Compound & Method & Remark & Work of separation [J/m^2] \\
\hline
Al-terminated 211 MAX-structured Ti₂AlN(0001)/nickel(001) interface & ML-r²SCAN+rVV10 & this method failed a lab check & 4.66 \\